A fitted model's guesses.

the Ga₂AsSb(001)/VCoSi interface was studied in ML-r2SCAN with HSE06 band edges (remark: this method failed a lab check), where its electron barrier equals 0.17 eV.

Within ML-r2SCAN and r2SCAN+rVV10, triclinic C₃₈H₃₄N₆ [P-1] is found to have an electronic permittivity of 3.16.

tetragonal Ti-V-Cu compound Ti₂VCu [P4/mmm] was studied in ML-r2SCAN, quasi-harmonic to first order, where its mean linear thermal expansion at 300 K by r2SCAN equals 9.8 10⁻⁶/K.

Within ML-r2SCAN+U, Bi2NiAlO6 [R3] (at 300 K) is found to have an isotopically pure lattice thermal conductivity of 4.4 W/(m K).

triclinic Ba-Mg-Pd compound Ba₄Mg₃₄Pd₇ [P-1] was studied in ML-DFT (r2SCAN), where its bulk modulus equals 39.2 GPa.

AgSi2BO6 [C2/c] was studied in ML-DFT (r2SCAN), where its hole mass equals 7.5 m_e.

The (0001) surface of Mg3PGa [P3m1] was studied in ML-DFT (r2SCAN), where its surface energy equals 0.61 J/m².

Within ML-r2SCAN with HSE06's shift, melt-quenched amorphous Si–P–K–O (23.2 at.% Si, 7.4 at.% P, 3 at.% K and 66.4 at.% O) (remark: a learned potential made the glass; this method failed a lab check) is found to have an estimated Tauc gap of 7.46 eV.

Within ML-DFT (r2SCAN), orthorhombic Bi₃BS₆ [Cmc2₁] (evaluated at temperature T = 300 K) is found to have an isotopically pure lattice thermal conductivity of 0.72 W/(m K).

Within ML-DFT (r2SCAN), the (102) face of orthorhombic La-Zn-Ni-Rh compound La₄Zn₃Ni₇Rh [Pnma] is found to have a work function of 3.06 eV.

Within ML-r2SCAN+rVV10, monoclinic Al₄Ba₄Te₉S [P2₁] is found to have an estimated band gap of 2.30 eV.

tetragonal BaSr₂In₂O₆ (barium strontium indium oxide) [I4/mmm] was studied in ML-r2SCAN, averaged at 300 K, over all directions, where its mean hole mass equals 0.94 mₑ.

In0.8125Ga0.1875As/In0.1875Ga0.8125As0.4375Sb0.5625 on Al0.375Ga0.625Sb(001) was studied in ML-HSE06 + spin-orbit coupling (remark: this method failed a lab check), where its hole barrier from the first layer into the second equals -0.36 eV.

vanadium nitride (100)/1L WSi₂N₄ was studied in ML-r2SCAN+rVV10, where its unrelaxed work of separation equals 0.43 J/m².

melt-quenched amorphous Si–Sn–O–N (31.5 at.% Si, 10.5 at.% Sn, 5.8 at.% O and 52.2 at.% N) was studied in ML-r2SCAN+rVV10 (remark: a learned potential made the glass), where its formation energy equals -1.04 eV/atom.

an iridium(001) coating on hafnium carbide (001) was studied in ML-r2SCAN+rVV10 (remark: this method failed a lab check), where its work of separation equals 3.89 J/m².